Rough figures, taken from calculations and perturbed at random.

The table lists the approximate DFT (r2SCAN) metastable E(-2/-3) - E_VBM for Mg on Ti's site next to Sc on Ti's site in tetragonal SrTiO3 (I4/mcm) (remark: sensitive to the host's soft mode; the perfect host can distort, which the reference lacks) as 0.11 eV.
For the conduction band lineup (GaAs0.625P0.375 measured from GaP) for the GaP/GaAs1−xPx (x = 0.375) heterojunction, strained to GaP (110), the approximate HSE06+SOC value is about -0.04 eV.
The binding energy of the complex (Ca_Zr[0] + Ti_Zr[+1] -> (Ca_Zr–Ti_Zr)[+1], > 0 is attractive) for the complex formed by a Ti-on-Zr substitution and a Ca-on-Zr substitution in monoclinic zirconium(IV) oxide (P21/c) (remark: the host may rearrange around Ca_Zr–Ti_Zr(+1); a lower state of Ca_Zr–Ti_Zr(+1) may be missing; the host may rearrange around Ca_Zr(0)), according to approximate DFT (r2SCAN), is 0.81 eV.
The approximate hybrid DFT (HSE06) result for the binding energy of the complex (EF = Ev + Eg/2, > 0 is attractive) of the complex formed by a substitutional B impurity and a substitutional B impurity in cubic diamond (carbon) is about -1.95 eV.
For the activation barrier for 3D migration (upper bound) for interstitial Cu diffusion in zircon-type ZrSiO4 (doubly positive, unpaired electrons: 1), the approximate DFT (r2SCAN) value is about 2.45 eV.
The approximate DFT (r2SCAN) migration barrier in all three dimensions for interstitial Pd diffusion in zinc blende gallium(III) antimonide (net charge 0) is about 0.08 eV.
For interstitial P diffusion in zinc blende gallium monoarsenide (singly positive), the migration barrier in all three dimensions at the approximate hybrid DFT (HSE06) level of theory is 1.00 eV.
